| Compound | Theory | Remark | Result |
|---|---|---|---|
| amorphous Mo41Zr37Ta22 oxide | ML-r2SCAN+rVV10 | a learned potential made the glass | E 74 GPa |
| bilayer CuSe2Cl | ML-r2SCAN+rVV10 | this method failed a lab check | work of separation 0.284 J m⁻² |